Properties predicted by machine learning for possibly hypothetical materials.

## Co(0001)/1L GaS junction
ML-r2SCAN+rVV10 with HSE06 band edges results
remark: this method failed a lab check
electron barrier height: 0.6 eV

## amorphous Si85Y15 oxynitride with 77% N
ML-r2SCAN+rVV10 results
remark: a learned potential made the glass
formation energy: -1.6 eV/atom

## C15H10Cl3HgN3O (P-1, No. 2)
ML-r2SCAN+rVV10 results
predicted energy gap: 2.2 eV

## BiAsO2S (P2_1/c, No. 14), (1 0 -2) slab
ML-r2SCAN results
ionization potential: 5.5 eV

## Ta2LiSe4 (P-3m1, No. 164)
ML-r2SCAN results
bulk modulus B: 46 GPa

## Pt2Ga12AlTi9 (Pmma, No. 51)
ML-PBEsol + spin-orbit coupling results
electron-phonon resistivity at 300 K: 60 micro-ohm cm

## Sn6Zn7Na4Sb10 (R3c, No. 161), (01-12) slab
ML-r2SCAN results
ionization potential: 4.1 eV

## In3O (P6_322, No. 182)
ML-r2SCAN results
predicted energy gap: 0.0 eV